Learned estimates of DFT results for materials that may not exist (not calculations):

According to ML-HSE06, La2GeTe4 (Fd-3m, #227) has an estimated energy band gap of 1.34 eV. At the ML-GW (G₀W₀@r2SCAN) level, Be2Zn6CdTe6O3 (P1) shows an estimated energy band gap of 2.19 eV. At the ML-HSE06 level, Ba17Ca2ZrIr4O29 (P2_1/m, #11) shows an estimated energy band gap of 1.14 eV. According to ML-HSE06, Ta14W2Sb (I4/mmm, #139) has an estimated energy band gap of 0.00 eV. At the ML-DD-r2SCANH with spin-orbit coupling level, YAg3As2S8 (C2/c, #15) shows an estimated energy band gap of 2.65 eV. According to ML-HSE06, CrSbSe3 (Pnma, #62) has an estimated energy band gap of 1.17 eV. At the ML-GW (G₀W₀@r2SCAN) level, KPt4H4O5N2SF·H2O (P-1) shows an estimated energy band gap of 2.39 eV. According to ML-HSE06, FrLa4Hg5F23 (Cmmm, #65) has an estimated energy band gap of 4.30 eV. At the ML-HSE06 level, Na2Li2SiO4 (Cmcm) shows an estimated energy band gap of 5.91 eV. At the ML-DD-r2SCANH with spin-orbit coupling level, TlLiZn14O16 (I-42m, #121) shows an estimated energy band gap of 2.78 eV. According to ML-HSE06, Cd3Al2Sn3As8 (I-43m, #217) has an estimated energy band gap of 0.77 eV. According to ML-HSE06, Fr2AgPdCl5 (P4/mmm, #123) has an estimated energy band gap of 1.67 eV. At the ML-HSE06 level, CsKMnCoNi4O12 (P2/c) shows an estimated energy band gap of 2.36 eV. According to ML-HSE06, PrThAg4Se7 (P-6m2, #187) (remark: 4f levels left out) has an estimated energy band gap of 0.00 eV. At the ML-HSE06 level, YIn3O6 (C2) shows an estimated energy band gap of 3.13 eV. At the ML-HSE06 level, AlRhO3 (C2/m) shows an estimated energy band gap of 3.43 eV. According to ML-HSE06, HfZr2GeS8 (C2/c, #15) has an estimated energy band gap of 1.64 eV. According to ML-HSE06, Ge6Tl2O (Cmme, #67) has an estimated energy band gap of 0.08 eV. At the ML-HSE06 level, LaAuOTe (P4/nmm) shows an estimated energy band gap of 1.57 eV. At the ML-HSE06 level, EuAuSb (P63/mmc) shows an estimated energy band gap of 0.00 eV. At the ML-HSE06 level, YSi3O2 (P-3m1, #164) shows an estimated energy band gap of 1.36 eV. According to ML-HSE06, Na6OTe2 (Fm-3m, #225) has an estimated energy band gap of 2.74 eV. According to ML-HSE06, Na2Mn3O8 (C2/m, #12) has an estimated energy band gap of 0.00 eV. According to ML-HSE06, P4As3 (R-3m, #166) has an estimated energy band gap of 0.00 eV.